Machine-learning estimates, not calculations

crystal, space group, system, theory, remark, result
monoclinic HfO2, -, nearest-neighbor pair of Lu at a Hf site and a B_Hf substitution, surrogate HSE06, -, binding energy (positive if they attract) (B_Hf(+1) + Lu_Hf(-1) → B_Hf–Lu_Hf(0)) 1.26 eV
ZrO2, P42/nmc, "Pt migration by the interstitial mechanism, tetragonal, charge +2", surrogate HSE06, -, hopping barrier for long-range diffusion 2.29 eV
3C-SiC, -, C on Si's site next to Cl on Si's site, surrogate HSE06, shallow levels aren't counted, position of the +1/0 level above the VBM 1.89 eV
TiO2, -, "-5 state of Y on the Ti site paired with a Ti vacancy, anatase", ML-estimated r2SCAN, -, long-range migration barrier 2.28 eV